Machine-learning estimates, not calculations

{"formula": "LaNbO4(110) grown on AlGaN2(010) [wurtzite (10-10)]", "xc": "estimated r2SCAN+rVV10", "work of separation per unit area [J m⁻²]": 1.3}
{"formula": "PaN(100) grown on TiSi2(001) (Cmcm)", "xc": "estimated r2SCAN+rVV10", "work of separation per unit area [J m⁻²]": 2.2}